Properties predicted by machine learning for materials that may not exist (not first-principles results).

| Crystal | Theory | Energy per unit interface area [J m-2] |
|---|---|---|
| ZrIr2/4H-SiC (000-1) Schottky junction | ML-DFT-r2SCAN | 1.20 |
| ZrGe/Cd2SeTe (110) Schottky junction | ML-DFT-r2SCAN | 0.41 |
| TiRu on InP(110) | ML-DFT-r2SCAN | 0.76 |
| Cu3Se2 on 6H-SiC(0001) | ML-DFT-r2SCAN | 1.52 |
| TiCr2/InAlP2 (001) Schottky junction | ML-DFT-r2SCAN | -0.07 |
| NbAl3/Si (100) Schottky junction | ML-DFT-r2SCAN | 1.30 |
| MgAu on 4H-SiC(0001) | ML-DFT-r2SCAN | 1.90 |
| WB2/GaAs (110) Schottky junction | ML-DFT-r2SCAN | 1.83 |
| ErBi/ZnS (001) Schottky junction | ML-DFT-r2SCAN | -0.79 |
| VSi2/O-terminated diamond (111) Schottky junction | ML-DFT-r2SCAN | -3.67 |
| FeCo2Al on CdTe(001) | ML-DFT-r2SCAN | 1.93 |
| CaGe/CdTe (001) Schottky junction | ML-DFT-r2SCAN | -0.88 |